Please note that all values here are machine-learned estimates of the indicated method's results, not actual calculations or measurements. Some random noise has been added.

Within surrogate r2SCAN+rVV10, the relaxed separation work (lower of the values for leaving the impurity on the film or on the substrate) for the NiAl(110)/rock salt-type HfN(001) stack with an amount of Mn equivalent to 0.75 ML between the layers (remark: this method has passed no lab check, and failed one on pairs that react) comes to 4.4 J/m².
Q: What is the surrogate r2SCAN+rVV10 film-substrate work of separation (including relaxation, with the impurity remaining on the surface where it is more stable) for the Ir(111)/β-YF3-type YF3(111) stack with 1/3 ML of Zr between the layers (remark: this method failed a lab check: a work of adhesion's change between two substrates)? A: 1.27 J/m2.
According to surrogate r2SCAN, the relaxed interfacial work of separation for tetragonal zirconia-type ZrO2(101) coated with Os(0001), with B at 0.86 monolayer coverage at the boundary (remark: not checked against measurements) equals about 1.9 J/m².
Using surrogate r2SCAN+rVV10, we find that the work of separation (relaxed, with the impurity staying on whichever surface gives the lower energy) for an interface holding N at 12.4 atoms per nm² between Pt(111) and fluorite-type CaF2(111) (remark: this method failed a lab check: a work of adhesion's change between two substrates) is 0.4 J/m2.
